Surrogate-model predictions

At the ML-estimated HSE06 level, the F_O-Si_Be complex in wurtzite BeO (remark: shallow levels aren't counted) shows a transition level above valence band (+1/-1) of 7.02 eV.
At the estimated HSE06 level, the B_Ti-Mg_Ti pair in tetragonal SrTiO3 shows an association energy for B_Ti(-1) + Mg_Ti(-2) → B_Ti–Mg_Ti(-3) of 0.01 eV.
At the ML-HSE06 level, the Mn interstitial next to an extra Ga atom between lattice sites in beta-Ga2O3 (space group C2/m) shows a binding energy (Fermi level at the conduction band's bottom) of 0.56 eV.
At the estimated HSE06 level, a single Ni interstitial next to an interstitial O atom in monoclinic ZrO2 (remark: shallow levels aren't counted) shows a transition level above valence band (-1/-2) of 3.6 eV.